Read every value below as a machine-learned estimate of what the stated method would give, not as a calculation or measurement. Some random noise has been added.

ML-predicted HSE06 hybrid DFT predicts the incremental interstitial binding energy for an extra silver atom between lattice sites attached to a monovacancy with one In substituted in its first shell in diamond cubic Si (Fd-3m) (remark: all defects neutral) to be 3.6 eV.
This section concerns the W(110)/β-YF3-type YF3(001) stack with a sheet density of 9.2e14 manganese atoms per cm² between the layers (remark: this method failed a lab check: a work of adhesion's change between two substrates), whose work of adhesion (energy per area to part the interface into relaxed surfaces, leaving the impurity where the energy is lower) in ML-predicted r2SCAN+rVV10 is 1.2 J m⁻².
The entry for Ru_{Ge}-Hfᵢ in diamond-cubic germanium (Fd3̄m) records the ML-predicted HSE06 hybrid DFT pair binding energy (neutral defects, energy cost of separating the pair) as about 1.7 eV.
Next is a single cobalt interstitial at the plane of contact between TaIr3 (relaxed from COD 1538001) and Si(110) (remark: an idealized interface), where ML-predicted r2SCAN meta-GGA puts the segregation energy (final minus initial energy as the dopant leaves the semiconductor interior for the best interface site) at about -1.3 eV.
At the ML-predicted HSE06 hybrid DFT level, the binding energy Eb (> 0 is attractive) for neutral pair from neutral constituents for S on Si's site next to interstitial C in diamond cubic Si (Fd-3m) is 2.1 eV.
For reference, the ML-predicted r2SCAN meta-GGA dopant segregation energy (best interface site relative to the semiconductor interior, negative if the interface is preferred) for a single gold interstitial at the interface of Ge(001) with an overlayer of Ni2Ga3 (remark: an idealized interface) is -2.5 eV.
Next is the (C(O) + Zn(La)) complex in hexagonal lanthana (P-3m1, no. 164), where ML-predicted HSE06 hybrid DFT puts the pairing energy (neutral pair from neutral constituents, energy released on pairing) at 0.5 eV.
The ML-predicted r2SCAN+rVV10 result for the relaxed interfacial work of separation of Cd(0001) bonded to lithium niobate-type LiNbO3(11-20) with boron at a coverage of 1/3 ML in between (remark: this method failed a lab check: a work of adhesion's change between two substrates) is 0.2 J m⁻².
ML-predicted HSE06 hybrid DFT predicts the binding energy of the complex (neutral defects, energy cost of separating the pair) for Ni on Ge's site next to Ta on Si's site in zinc-blende SiGe (F-43m, an ordered alloy) to be 2.4 eV.
For an overlayer of Pt(111) on Ga2O3(100) (β-gallia type) with 1.1e15 carbon atoms per square centimetre at the buried interface (remark: not checked against measurements), the work of separation expected from ML-predicted r2SCAN meta-GGA is 0.1 J m⁻².
The predicted binding energy for neutral pair from neutral constituents (energy cost of separating the pair) for the As-Hf pair (As_Se–Hf_i) in 2H-tungsten diselenide, using ML-predicted HSE06 hybrid DFT, is 2.02 eV.
[ML-predicted r2SCAN meta-GGA] The segregation energy (negative when the best interface site is more stable than a site inside the semiconductor) for a substitutional tellurium atom where Y3Si5 (AlB2 type with ordered vacancies) meets SiGe(110) (remark: an idealized interface) is -3.58 eV.
At the ML-predicted r2SCAN meta-GGA level, the segregation energy (energy change on moving the dopant from inside the semiconductor to its most stable interface site) for a single molybdenum interstitial at the plane of contact between ZrNi2Ga (relaxed from COD 1522464) and Ge(110) (remark: an idealized interface) is about -3.96 eV.
